ML estimates for materials that may not exist:

MnLi10P4 (space group P-43m, no. 215) by ML-r²SCAN -> bulk modulus K 47.9 GPa
Al10Fe6Co3B12 (space group Cmmm) by ML-r²SCAN -> estimated Eg 0.00 eV
non-crystalline La2O3–Bi2O3–TeO2 (47.3 mol% La2O3, 34.5 mol% Bi2O3, 18.2 mol% TeO2) by ML-r2SCAN+rVV10 (remark: a learned potential made the glass) -> energy of formation ΔEf -2.52 eV/atom
NaTaO3/La0.5Y0.5Al0.75Sc0.25O3 interface on CaTiO3(001) by an ML model of a dielectric-dependent hybrid + SOC (remark: this method failed a lab check) -> ΔEc (La0.5Y0.5Al0.75Sc0.25O3 relative to NaTaO3) 2.66 eV